Estimates, from a fitted model

For each compound: ML-estimated formation enthalpy [eV/atom]; ML-estimated bulk modulus K [gigapascals]; ML-estimated highest zone-centre phonon frequency [cm^-1]; ML-estimated volume per atom [Å³/atom]; ML-estimated characteristic Debye temperature [K]
Al<sub>3</sub>Er<sub>2</sub> = -0.52 81 318 21.0 338
IEu3O4 = -3.1 90 455 17.86 279
Li3Au0.9Cu0.1 = -0.31 36.9 410 15.54 233
F<sub>9</sub>NbRb<sub>2</sub>Si = -3.2 21.9 784 16.29 241
GeMo<sub>3</sub>Na<sub>2</sub>O<sub>9</sub> = -2.1 136 824 11.30 503
As7.2Fe0.8S8.1 = -0.20 15.1 414 24.5 203
F<sub>6</sub>Rb<sub>2</sub>Sn = -3.0 23.5 563 16.94 218
YAgGa = -0.54 85 200 20.7 296
Fe<sub>4</sub>La<sub>9</sub>O<sub>19</sub> = -3.2 124 686 15.25 397
NbBi2 = -0.11 79 202 25.0 195
Y<sub>0.9</sub>Ca<sub>0.1</sub>Al<sub>5.9</sub> = -0.27 78 365 18.93 444
K<sub>2</sub>SnTe<sub>4</sub>Zn = -0.73 17.5 210 33.0 153
EuI<sub>3</sub> = -1.5 17.0 144 39.8 116
WZn<sub>3</sub> = 0.02 144 248 14.49 368
CaHf9Ge3SO28 = -3.2 196 902 11.58 443
HgRh = 0.00 156 180 16.40 225